Compound	Symmetry	Functional	Width of hyperbolic range [eV]
Hf-Ta-In-Sn compound Hf$_{6}$Ta$_{3}$InSn$_{2}$	Pmmm	ML-r2SCAN	0.000
Ir-Pd-Sn compound IrPd$_{3}$Sn$_{4}$	P2/m	ML-r2SCAN	0.000
Zr$_{2}$BiTe (zirconium bismuth telluride)	R$\bar{3}$m	ML-r²SCAN+rVV10	0.000
ScNiAg$_{6}$As$_{7}$ (scandium nickel silver arsenide)	Pmn2$_{1}$	ML-r2SCAN	0.000
MgInRh	Cmme	ML-r2SCAN	0.000
Ti-Sn-Ir-Pt compound Ti$_{8}$Sn$_{8}$Ir$_{3}$Pt	C2/m	ML-r2SCAN	0.000
Al$_{2}$Ca$_{9}$InMg$_{7}$Tm$_{6}$	Immm	ML-r2SCAN	0.000
MgPt$_{3}$B (magnesium platinum boride)	R$\bar{3}$m	ML-r2SCAN	0.000
Ta-Nb-Ni compound Ta$_{4}$Nb$_{3}$Ni$_{6}$	R$\bar{3}$m	ML-r2SCAN	0.000
Nb-Ru-Pt compound NbRuPt$_{2}$	I4/mmm	ML-r2SCAN	0.000
ordered RhSn$_{0.5}$Ge$_{0.5}$	P2$_{1}$/c	ML-r2SCAN	0.001
GaBiSb (gallium bismuth antimonide)	R3m	ML-r²SCAN+rVV10	0.000
La-Co-Ga compound La$_{4}$CoGa$_{2}$	I4/mmm	ML-r²SCAN+rVV10	0.000
Ba2ZnTi7	P-4m2	ML-r2SCAN	0.000
Sr-Ni-Ag-Bi compound Sr$_{2}$Ni$_{4}$AgBi$_{3}$	P$\bar{4}$m2	ML-r²SCAN+rVV10	0.000
ordered Ba$_{0.5}$Ca$_{0.5}$Cu$_{5}$	Pmmm	ML-r2SCAN	0.000
Pd-Ni compound Pd$_{4}$Ni$_{3}$	I4/mmm	ML-r2SCAN	0.000
Pd-Na-Al compound Pd$_{4}$NaAl	C2/m	ML-r2SCAN	0.000
Ni-Cu-Co compound NiCu$_{2}$Co$_{8}$	C2/m	ML-r2SCAN	0.000
Zn-Ga compound Zn$_{5}$Ga$_{4}$	I4/mmm	ML-r2SCAN	0.000
Nb3Ru4P	Pmmm	ML-r2SCAN	0.000
Sr6Ta5	Immm	ML-r2SCAN	0.000
Sr2AlSnP	P42nm	ML-r²SCAN+rVV10	0.000
Cu-Ni compound Cu$_{5}$Ni	Cmmm	ML-r2SCAN	0.000